Formula, Space group, Method, Mean sound speed [km/s]
Y3SiRh4, No. 166, ML-r²SCAN, 2.1
La2GaSb4, No. 115, ML-r2SCAN+rVV10, 2.4